# Approximate values from a learned model for known or invented materials

PtMg6O8 (Fm-3m), vacancy-mediated Mg self-diffusion, ion charge: 2, path: the easiest by ML-r2SCAN on a learned potential's paths => E_mig 0.88 eV
Y4Si2C (C2/m), C hopping between interstitial positions, path: the easiest by ML-r2SCAN on a learned potential's paths => E_mig 0.99 eV
Ca3Cu2Ga2 (P312), Ca migration by the interstitial mechanism, path: the easiest by ML-r2SCAN on a learned potential's paths => E_mig 0.22 eV
BiSe (Fm-3m), vacancy-mediated Se self-diffusion, path: the easiest by ML-r2SCAN on a learned potential's paths => E_mig 0.70 eV